Predictions of a model fitted to DFT for real and hypothetical materials (not first-principles results)

Compound & Space group & Theory & Lowest plasmon [eV] \\
\hline
Al3 C4 Lu2 & P6$_3$/mmc & ML-DFT (r2SCAN) & 3 \\
LaPt4CuGa2 & R-3m & ML-DFT (r2SCAN) & 14 \\
Mo1 Ni1 Zn1 & P4/nmm & ML-DFT (r2SCAN) & 14 \\
Ba3 La1 Te4 & Pmmm & ML-r2SCAN+rVV10 & 1 \\
Nd4TiZn3Co4C2 & C2/m & ML-DFT (r2SCAN) & 14 \\
Al1 Ge2 Zr6 & P-62m & ML-DFT (r2SCAN) & 17 \\
Pt1 Te3 V12 & Pmmm & ML-DFT (r2SCAN) & 20 \\
Ag3 Ba2 Mg1 & P6$_3$/mmc & ML-DFT (r2SCAN) & 7 \\
As1 B3 Mn6 P1 Te1 & I4/mmm & ML-DFT (r2SCAN) & 20 \\
Ga3In4Sn4 & C2/m & ML-DFT (r2SCAN) & 12 \\
Mn5Al & P4/mmm & ML-DFT (r2SCAN) & 16 \\
Ga1 Mo5 Sr2 & C2/m & ML-DFT (r2SCAN) & 12 \\